Machine-learning estimates, not calculations

{"compound": "cubic CoAl(100)/tetragonal SnO2(101) stack", "method": "ML-predicted r²SCAN+rVV10", "remark": "this method failed a lab check: work of separation", "interface separation energy [J m⁻²]": 3.45}
{"compound": "P-6m2 TaN(11-20) on Immm CsS(010)", "method": "ML-predicted r²SCAN+rVV10", "remark": "this method failed a lab check: work of separation", "interface separation energy [J m⁻²]": 1.32}
{"compound": "YTaO4(−111) (M′-fergusonite type)/Ir(111) interface", "method": "ML-predicted r²SCAN+rVV10", "remark": "this method failed a lab check: a work of adhesion's change between two substrates", "work of interfacial separation per unit area [J m⁻²]": 1.28}
{"compound": "MAX-phase Ti2GaN(10-11)/orthorhombic AlGaN2(010) [wurtzite (10-10)] stack", "method": "ML-predicted r²SCAN+rVV10", "remark": "this method failed a lab check: work of separation", "interface separation energy [J m⁻²]": 2.23}
{"compound": "trigonal Ta2C(0001)/fcc Pd(100) stack", "method": "ML-predicted r²SCAN+rVV10", "interface separation energy [J m⁻²]": 5.91}
{"compound": "F-43m BAs(100) on P-31m Li2ZrF6(10-10)", "method": "ML-predicted r²SCAN+rVV10", "interface separation energy [J m⁻²]": 0.53}
{"compound": "R-3m LiPb(11-20) on Pnnm FeSe2(101)", "method": "ML-predicted r²SCAN+rVV10", "remark": "this method failed a lab check: work of separation", "interface separation energy [J m⁻²]": 0.82}
{"compound": "hexagonal WS2(0001)/perovskite NdScO3(100) stack", "method": "ML-predicted r²SCAN+rVV10", "interface separation energy [J m⁻²]": 0.49}
{"compound": "cubic VH2(110)/tetragonal GeO2(110) stack", "method": "ML-predicted r²SCAN+rVV10", "remark": "this method failed a lab check: work of separation", "interface separation energy [J m⁻²]": 1.87}
{"compound": "Pm-3m ScPt3(100) on P4/mbm Hf3Si2(100)", "method": "ML-predicted r²SCAN+rVV10", "interface separation energy [J m⁻²]": 4.89}
{"compound": "I4/mmm TiAl3(001) on Fd-3m PrPt2(100)", "method": "ML-predicted r²SCAN+rVV10", "interface separation energy [J m⁻²]": 3.85}
{"compound": "hexagonal La10Si8O3(10-10)/orthorhombic BaGeO3(001) stack", "method": "ML-predicted r²SCAN+rVV10", "remark": "this method failed a lab check: work of separation", "interface separation energy [J m⁻²]": 1.34}
{"compound": "Im-3m Cr(110) on Pnma GdAlO3(001)", "method": "ML-predicted r²SCAN+rVV10", "remark": "this method failed a lab check: work of separation", "interface separation energy [J m⁻²]": 2.13}
{"compound": "R-3m Ba3Nb2O8(0001) on P63/m Ba4Ta2O9(0001)", "method": "ML-predicted r²SCAN+rVV10", "interface separation energy [J m⁻²]": 1.18}
{"compound": "MAX-phase Ti2AlN(0001)/tetragonal Sn(100) stack", "method": "ML-predicted r²SCAN+rVV10", "interface separation energy [J m⁻²]": 3.3}
{"compound": "CoSi(110) (FeSi type)/Zr(0001) interface", "method": "ML-predicted r²SCAN+rVV10", "remark": "this method has passed no lab check, and failed one on pairs that react", "work of interfacial separation per unit area [J m⁻²]": 3.9}
{"compound": "tetragonal Pd4S(100)/monoclinic ZrO2(11-1) stack", "method": "ML-predicted r²SCAN+rVV10", "remark": "this method failed a lab check: work of separation", "interface separation energy [J m⁻²]": 1.28}
{"compound": "cubic LaRu2(100)/CsCl-type HoHg(110) stack", "method": "ML-predicted r²SCAN+rVV10", "interface separation energy [J m⁻²]": 2.86}
{"compound": "orthorhombic Nb5B6(010)/cubic ZrB12(100) stack", "method": "ML-predicted r²SCAN+rVV10", "interface separation energy [J m⁻²]": 4.33}
{"compound": "SiC(100) [F-43m]/tetragonal Ba3In2O6(001) stack", "method": "ML-predicted r²SCAN+rVV10", "interface separation energy [J m⁻²]": 2.74}
{"compound": "I4/mcm W2B(001) on F-43m AlP(100)", "method": "ML-predicted r²SCAN+rVV10", "remark": "this method failed a lab check: work of separation", "interface separation energy [J m⁻²]": 4.09}
{"compound": "Pnma IrSi(011) on P-3m1 Nd2O2Se(0001)", "method": "ML-predicted r²SCAN+rVV10", "remark": "this method failed a lab check: work of separation", "interface separation energy [J m⁻²]": 1.55}
{"compound": "P21/m MoTe2(001) on P63/mcm Mn5Ge3(10-10)", "method": "ML-predicted r²SCAN+rVV10", "interface separation energy [J m⁻²]": 0.76}
{"compound": "hexagonal HfB2(0001)/monoclinic Pt3Si(11-1) stack", "method": "ML-predicted r²SCAN+rVV10", "interface separation energy [J m⁻²]": 5.68}
{"compound": "fcc Rh(110)/orthorhombic Nb3B4(001) stack", "method": "ML-predicted r²SCAN+rVV10", "interface separation energy [J m⁻²]": 5.31}
{"compound": "orthorhombic RuAs2(010)/cubic BaZrO3(110) stack", "method": "ML-predicted r²SCAN+rVV10", "interface separation energy [J m⁻²]": 0.82}
{"compound": "fluorite-type PtIn2(110)/monoclinic Cu2SiS3(010) stack", "method": "ML-predicted r²SCAN+rVV10", "remark": "this method failed a lab check: work of separation", "interface separation energy [J m⁻²]": 0.93}
{"compound": "Fm-3m Ir(110) on Pnma MoO3(100)", "method": "ML-predicted r²SCAN+rVV10", "remark": "this method failed a lab check: work of separation", "interface separation energy [J m⁻²]": 1.7}
{"compound": "orthorhombic Nb2B3(010)/tetragonal HgCdTe2(001) [zincblende (100)] stack", "method": "ML-predicted r²SCAN+rVV10", "remark": "this method failed a lab check: work of separation", "interface separation energy [J m⁻²]": 2.14}
{"compound": "R-3m NaRhO2(0001) on I-42d CuInS2(101)", "method": "ML-predicted r²SCAN+rVV10", "interface separation energy [J m⁻²]": 0.77}
{"compound": "antiperovskite K3OI(110)/cubic TiCoSb(110) stack", "method": "ML-predicted r²SCAN+rVV10", "interface separation energy [J m⁻²]": 0.47}
{"compound": "D03 Fe3Si(111)/monoclinic Pt6Si5(001) stack", "method": "ML-predicted r²SCAN+rVV10", "interface separation energy [J m⁻²]": 3.94}